ML-r2SCAN+SOC gives Fr4 H5 Rb1 in R-3m a r2SCAN gap with SOC of 2.27 eV. ML-r2SCAN+SOC predicts that H15 N5 O1 P18 in P-1 has a r2SCAN gap with SOC of 2.48 eV. ML-r2SCAN+SOC gives C9H12Br6OS in P-1 a r2SCAN gap with SOC of 2.81 eV. ML-r2SCAN+SOC predicts that Na6Cd3AsBrO11 in F-43m has a r2SCAN gap with SOC of 1.46 eV. ML-r2SCAN+SOC gives Cd1 F6 Pb1 Rb2 in Fm-3m a r2SCAN gap with SOC of 3.83 eV. ML-r2SCAN+SOC predicts that C2H6RbNO4S2 in P21/c has a r2SCAN gap with SOC of 6.22 eV. ML-r2SCAN+SOC predicts that Cs2 Sb1 in Pnma has a r2SCAN gap with SOC of 0.66 eV. ML-r2SCAN+SOC gives C2H4AgK5O5 in Cc a r2SCAN gap with SOC of 3.20 eV. ML-r2SCAN+SOC predicts that C1 F6 K1 Sc3 in Pbcm has a r2SCAN gap with SOC of 2.08 eV. ML-r2SCAN+SOC predicts that Cs12 Hf3 S2 Se16 Zn6 in P21/c has a r2SCAN gap with SOC of 2.78 eV. ML-r2SCAN+SOC gives Cl2 Cs3 I1 in P-3m1 a r2SCAN gap with SOC of 4.28 eV. ML-r2SCAN+SOC gives Ba1 Cu1 Se1 Te2 Y1 in Cmcm a r2SCAN gap with SOC of 0.72 eV. ML-r2SCAN+SOC gives B2 Ba1 Ge2 O8 in Pnma a r2SCAN gap with SOC of 4.86 eV. ML-r2SCAN+SOC predicts that Ba6 H6 I1 N1 O3 Zn1 in P-1 has a r2SCAN gap with SOC of 2.63 eV. ML-r2SCAN+SOC predicts that K3Bi2(AsO4)3 in C2/c has a r2SCAN gap with SOC of 3.44 eV. ML-r2SCAN+SOC gives RbCaYBr6 in P-31c a r2SCAN gap with SOC of 4.90 eV.